Estimates from a network trained on simulations for possibly hypothetical materials (not simulated directly)

Formula & Theory & Remark & Result \\
\hline
Al₂O₃–La₂O₃–MgO–SiO₂ glass (63.2 mol% Al₂O₃, 7.7 mol% La₂O₃, 17.1 mol% MgO, 12 mol% SiO₂) & ML-r²SCAN & a learned potential made the glass & formation energy per atom -3.16 eV per atom \\
VH₂/SiGe(100) & ML-r²SCAN & - & specific interfacial energy 1.22 J/m² \\